Surrogate-model predictions

crystal, method, work of separation [J/m²]
F-43m ZnTe(100) on Pnnm CaCl2(100), surrogate r2SCAN+rVV10, 0.3
VIr₃(111) deposited on tantalum phosphide (001), surrogate r2SCAN+rVV10, 5.69
copper(II) sulfide (0001) deposited on ScPt(110), surrogate r2SCAN+rVV10, 2.29
lutetium pyrosilicate (010) deposited on barium iodide (001), surrogate r2SCAN+rVV10, 0.73